# Surrogate-model predictions

ML-r2SCAN predicts that Mn5BiS8 (space group F-43m) has an incompressibility of 69 GPa.
ML-PBEsol gives the BaTi₃AgB₂C₅ (001) surface (space group I4/mmm, tetragonal) a work function φ of 2.0 eV.
ML-r2SCAN predicts that a film of Cr₃Ge on In₂AsP(001) has an interface energy per unit area of 1.5 J m-2.
ML-DD-r2SCANH with spin-orbit coupling predicts that Mg2PoSnO6 (space group R3) has a predicted VBM–CBM gap of 4.2 eV.